Estimated by a model fitted to DFT

Within ML-r2SCAN+rVV10, tetragonal Ti3Ge(110)/tetragonal NbAs(001) is found to have an ideal work of separation of 4.96 J/m².
Within ML-r2SCAN+rVV10, Pnma Ni2Ge(101) on P63/mmc Tl(10-10) is found to have an ideal work of separation of 1.52 J/m².
Within ML-r2SCAN+rVV10, TaN(11-20) (P-62m)/tetragonal ZrSiO4(110) (remark: this method failed a lab check: work of separation) is found to have an ideal work of separation of 1.18 J/m².
Within ML-r2SCAN+rVV10, tetragonal Hf2Si(211)/rhombohedral InSe(0001) (remark: this method failed a lab check: work of separation) is found to have an ideal work of separation of 1.29 J/m².
Within ML-r2SCAN+rVV10, hexagonal Nb2GaC(10-10)/cubic HgPo(110) is found to have an ideal work of separation of 1.82 J/m².
Within ML-r2SCAN+rVV10, tetragonal RuO2(100)/cubic AuZn(110) is found to have an ideal work of separation of 1.95 J/m².
Within ML-r2SCAN+rVV10, cubic Ir(110)/tetragonal Ta2Ni(110) is found to have an ideal work of separation of 6.83 J/m².
Within ML-r2SCAN+rVV10, Pm-3m ZrRu(100) on P63/mmc Hf2S(10-12) is found to have an ideal work of separation of 4.93 J/m².
Within ML-r2SCAN+rVV10, tetragonal NbRu(101)/hexagonal AuSn(10-10) is found to have an ideal work of separation of 2.74 J/m².
orthorhombic Nb5B6(010)/hexagonal ZnO(10-10) was studied in ML-r2SCAN+rVV10 (remark: this method failed a lab check: work of separation), where its ideal work of separation equals 2.59 J/m².
orthorhombic K2PtS2(011)/cubic KF(100) was studied in ML-r2SCAN+rVV10, where its ideal work of separation equals 0.27 J/m².
Cmc21 Bi2GeO5(110) on Pm-3m TlBr(100) was studied in ML-r2SCAN+rVV10, where its ideal work of separation equals 0.45 J/m².
cubic TiRe(110)/cubic LaNi2(100) was studied in ML-r2SCAN+rVV10, where its ideal work of separation equals 3.79 J/m².
Within ML-r2SCAN+rVV10, cubic CoSi(100)/tetragonal Ba2PbO4(001) (remark: this method failed a lab check: work of separation) is found to have an ideal work of separation of 2.34 J/m².
Pm-3m TiRu(111) on P4/nmm ZrSiSe(001) was studied in ML-r2SCAN+rVV10, where its ideal work of separation equals 2.23 J/m².
cubic MgAg(110)/cubic InP(110) was studied in ML-r2SCAN+rVV10 (remark: this method failed a lab check: work of separation), where its ideal work of separation equals 1.38 J/m².